None of the values below was calculated or measured; each is a machine-learned estimate of what the named method would yield. Some random noise has been added.

The estimated HSE06 value of the defect-defect binding energy for the Te-on-O substitution with interstitial Cu as its nearest neighbour in fluorite CeO2 (remark: all defects neutral) is 0.70 eV.
The estimated HSE06 value of the binding energy (drop in energy from two distant neutral defects to one neutral pair) for Sc occupying one Hf site as a nearest neighbour of the Ru interstitial in monoclinic HfO2 is 5.2 eV.
For the complex binding energy (sum of the two neutral formation energies minus that of the neutral pair) of a single Fe interstitial immediately neighbouring substitutional P on the O site in SnO2, estimated HSE06 yields 2.6 eV.
The predicted pair dissociation energy (energy needed to split the neutral pair into isolated neutral defects) for monolayer WS2 with a single H adatom sitting right next to the Cu adatom, using estimated HSE06, is about 2.1 eV.
Checked the estimated HSE06 neutral-pair binding energy (positive when the pair is more stable than its separate neutral parts) for the 1NN complex of S at an interstitial site with Mn substituting for Si in orthorhombic Si2N2O and got 2.30 eV.
Based on estimated HSE06, the neutral-pair binding energy for the O_i defect next to the Ge_N substitutional defect in orthorhombic Si2N2O is estimated at 1.9 eV.
